A fitted model's guesses for known or invented materials.

Q: What does ML-DFT-r2SCAN give for a neutral vacant Ca site (Va_Ca) in CaRu2Si2 (I4/mmm, #139) (μ_Ca at the Ca-rich limit)?
A: The defect formation energy is 4.2 eV.

Q: What does ML-DFT-r2SCAN give for a neutral vacant Hf site (Va_Hf) in HfSn2 (Cmcm, #63) (μ_Hf at the Hf-rich limit)?
A: The defect formation energy is 1.3 eV.